Machine-learning estimates for materials that may not exist.

## Ba4GaSi2W (space group P2_1/m)
ML-r2SCAN results
bulk modulus: 24.5 GPa